As₂Sn₃ in Cmcm was studied in ML-r²SCAN+rVV10, where its unscreened plasma frequency equals 5.4 eV.

GeSb4Te6Se in P-3m1 was studied in ML-r²SCAN+rVV10 (remark: without LO-TO splitting), where its ω_max(Γ) equals 181 cm-1.

Co₂H₃O₇Tc in R3̄ was studied in ML-r²SCAN+U, where its electron band mass equals 6 m0.

a-Sn₀.₄₇Zn₀.₂₇Si₀.₁₇Ta₀.₀₉O₁.₇₇₅ was studied in ML-r2SCAN (remark: a learned potential made the glass), where its zero-frequency dielectric constant equals 13.

Mn₂S₃Sr in Cmcm was studied in ML-r2SCAN, where its G-modulus equals 19 GPa.

Within ML-r²SCAN+rVV10 with HSE06 band edges, Cu3Au(111) on LiYF4(112) (scheelite structure) is found to have a φ_Bn of 4.4 eV.

Within ML-r2SCAN, As₂O₅ in Cc is found to have an ε(0) of 9.

The (121) face of COSn₄ in Imma was studied in ML-r2SCAN, where its surface energy σ equals 0.4 J m⁻².

Within ML-r2SCAN, CaGe₂Rh₃ in Imma is found to have an unscreened plasma frequency of 4.1 eV.

CuNOF4 in C2/m was studied in ML-r²SCAN+rVV10, where its predicted E_gap equals 1.2 eV.

Cmcm Hf3AlN(001) on F-43m BP(111)B was studied in ML-r²SCAN+rVV10 with HSE06 band edges (remark: this method failed a lab check), where its φ_Bn equals 0.9 eV.

Within ML-r²SCAN+rVV10, Sb and Er on each other's sites in ErSbTe3 in R3m (charge: 0) is found to have a formation energy of a close antisite pair of -0.1 eV.